This document contains no calculations or measurements, only machine-learned estimates of what each named method would give. Some random noise has been added.

Method: ML-HSE06; property: pair binding energy for neutral pair from neutral constituents (positive means attraction); structure: niobium incorporated on the gallium sublattice paired with silver in an interstitial position in 3C-GaP; value: about 1.3 eV.
In ML-HSE06, the binding energy (positive if they attract) (between neutral defects) associated with the La–F complex (La$_{\mathrm{In}}$–F$_{\mathrm{i}}$) in bixbyite In$_{2}$O$_{3}$ is about 1.1 eV.
The predicted E_bind for neutral defects (energy cost of separating the pair) for interstitial Au next to interstitial Mo in monoclinic ZrO2 (P21/c), using ML-HSE06, is 2.2 eV.
With exchange and correlation described by ML-HSE06, the binding energy (positive if they attract) (between neutral defects) for a defect pair of a substitutional Si impurity at the Ga site and a substitutional Pt impurity at the Ga site in gallium arsenide (GaAs) is about 0.5 eV.
Entry for Be on Cu's site next to Li on Cu's site in Cu2O (Pn-3m): ML-HSE06 binding energy (positive if they attract) (between neutral defects) = 0.9 eV.
For the Cu_i–Zr_i pair in CaF2 (Fm-3m), the binding energy of the complex (energy released on pairing) for neutral defects expected from ML-HSE06 is about 0.2 eV.
The value we adopt for the ML-HSE06 binding energy (positive if they attract) (between neutral defects) of a Cl–Sb defect pair (Cl_O–Sb_Ge) in α-quartz GeO2 is 1.2 eV.
ML-HSE06 predicts the E$_b$ (isolated defects minus complex) for neutral pair from neutral constituents for an interstitial lithium atom complexed with an interstitial titanium atom (Li$_\text{i}$–Ti$_\text{i}$) in 2H-tungsten(IV) selenide to be 0.8 eV.
Turning to an As<sub>Ca</sub>-Vac<sub>Ca</sub> pair in fluorite CaF<sub>2</sub>, the ML-HSE06 binding energy (positive if they attract) (between neutral defects) amounts to 6.09 eV.
For the binding energy E_b (neutral defects, energy released on pairing) for Cd on Al's site next to interstitial Nb in α-Al2O3 (R-3c), the ML-HSE06 value is about 6.85 eV.
For a system consisting of a nearest-neighbor Sb$_{\mathrm{O}}$–Zn$_{\mathrm{i}}$ pair in rhombohedral LaAlO$_{3}$, the ML-HSE06 association energy for neutral defects (positive means attraction) is 3.5 eV.
Applied to the Y-Na pair (Y_In–Na_i) in CuAu-I ordered InGaAs2 (P-4m2, no. 115, an ordered alloy), ML-HSE06 gives the association energy for neutral pair from neutral constituents (positive means attraction) as about 0.28 eV.
